Estimates for ideal, clean interfaces

{"formula": "R-3 MgPdF6(11-20) on an Imma zinc orthostannate (001) [spinel (100)] substrate", "xc": "ML-r²SCAN+rVV10", "work per unit area to separate the interface into two free surfaces [J/m^2]": 1.13}
{"formula": "Pnma platinum monogermanide (101) on a Fm-3m gold(110) substrate", "xc": "ML-r²SCAN+rVV10", "work per unit area to separate the interface into two free surfaces [J/m^2]": 2.25}
{"formula": "P21/c Co2Al9(101) on a Pbcn dimolybdenum carbide (101) substrate", "xc": "ML-r²SCAN+rVV10", "work per unit area to separate the interface into two free surfaces [J/m^2]": 3.72}
{"formula": "P4/mmm TaRu(101) on an Im-3m molybdenum(100) substrate", "xc": "ML-r²SCAN+rVV10", "work per unit area to separate the interface into two free surfaces [J/m^2]": 4.84}
{"formula": "P-6m2 tungsten mononitride (10-10) on a Fd-3m LaPt2(111) substrate", "xc": "ML-r²SCAN+rVV10", "work per unit area to separate the interface into two free surfaces [J/m^2]": 2.29}
{"formula": "Fm-3m sodium oxide (111) on a R-3m NaInS2(10-11) substrate", "xc": "ML-r²SCAN+rVV10", "work per unit area to separate the interface into two free surfaces [J/m^2]": 0.5}
{"formula": "P4/nmm lanthanum oxychloride (001) on a Pnma barium hydride (001) substrate", "xc": "ML-r²SCAN+rVV10", "work per unit area to separate the interface into two free surfaces [J/m^2]": 0.26}
{"formula": "P42/mnm ruthenium dioxide (101) on an Im-3m vanadium(110) substrate", "xc": "ML-r²SCAN+rVV10", "work per unit area to separate the interface into two free surfaces [J/m^2]": 5.81}
{"formula": "Fm-3m holmium monosulfide (100) on a Pnnm chromium tetraboride (100) substrate", "xc": "ML-r²SCAN+rVV10", "work per unit area to separate the interface into two free surfaces [J/m^2]": 2.97}
{"formula": "Fd-3m ScNi2(111) on P-3m1 MgI2(0001)", "xc": "ML-r²SCAN+rVV10", "remark": "this method failed a lab check: work of separation", "work per unit area to separate the interface into two free surfaces [J/m^2]": 0.48}
{"formula": "Fm-3m nickel(100) on a R-3m NaHoS2(10-14) substrate", "xc": "ML-r²SCAN+rVV10", "remark": "this method failed a lab check: work of separation", "work per unit area to separate the interface into two free surfaces [J/m^2]": 1.73}
{"formula": "P4/mmm NbRu(101) on P213 CoSi(100)", "xc": "ML-r²SCAN+rVV10", "work per unit area to separate the interface into two free surfaces [J/m^2]": 4.34}
{"formula": "Fm-3m ZrC(100) on P42/mnm Bi2MgO6(110)", "xc": "ML-r²SCAN+rVV10", "remark": "this method failed a lab check: work of separation", "work per unit area to separate the interface into two free surfaces [J/m^2]": 5.47}
{"formula": "I41/amd dimolybdenum nitride (100) on a P6/mmm CoSn(10-10) substrate", "xc": "ML-r²SCAN+rVV10", "work per unit area to separate the interface into two free surfaces [J/m^2]": 2.84}
{"formula": "I4/mcm Cr5B3(001) on a R-3m KLaO2(10-14) substrate", "xc": "ML-r²SCAN+rVV10", "remark": "this method failed a lab check: work of separation", "work per unit area to separate the interface into two free surfaces [J/m^2]": 1.33}
{"formula": "Fd-3m ScNi2(111) on a R-3c alumina(0001) substrate", "xc": "ML-r²SCAN+rVV10", "remark": "this method failed a lab check: work of separation", "work per unit area to separate the interface into two free surfaces [J/m^2]": 3.33}
{"formula": "P21/c Co2Al9(001) on a Fm-3m potassium chloride (100) substrate", "xc": "ML-r²SCAN+rVV10", "remark": "this method failed a lab check: work of separation", "work per unit area to separate the interface into two free surfaces [J/m^2]": 0.43}
{"formula": "Fm-3m copper(100) on an I-42d silver gallium sulfide (103) substrate", "xc": "ML-r²SCAN+rVV10", "remark": "this method failed a lab check: work of separation", "work per unit area to separate the interface into two free surfaces [J/m^2]": 1.75}
{"formula": "Pm-3m SrTl(110) on a R-3m KYS2(10-14) substrate", "xc": "ML-r²SCAN+rVV10", "remark": "this method failed a lab check: work of separation", "work per unit area to separate the interface into two free surfaces [J/m^2]": 0.67}
{"formula": "C2/m titanium monoxide (201) on a P4/nmm lanthanum copper oxyselenide (100) substrate", "xc": "ML-r²SCAN+rVV10", "remark": "this method failed a lab check: work of separation", "work per unit area to separate the interface into two free surfaces [J/m^2]": 1.97}
{"formula": "Fd-3m LuRh2(100) on a P63/mcm Nb5N6(10-10) substrate", "xc": "ML-r²SCAN+rVV10", "work per unit area to separate the interface into two free surfaces [J/m^2]": 4.19}
{"formula": "Pa-3 FeS2(100) on Fm-3m CaO(100)", "xc": "ML-r²SCAN+rVV10", "work per unit area to separate the interface into two free surfaces [J/m^2]": 0.56}
{"formula": "P63/mmc chromium aluminum carbide (0001) on a R-3c gallium oxide (0001) substrate", "xc": "ML-r²SCAN+rVV10", "remark": "this method failed a lab check: work of separation", "work per unit area to separate the interface into two free surfaces [J/m^2]": 2.99}
{"formula": "Immm V3B4(001) on an I4/mcm ditantalum silicide (101) substrate", "xc": "ML-r²SCAN+rVV10", "work per unit area to separate the interface into two free surfaces [J/m^2]": 5.18}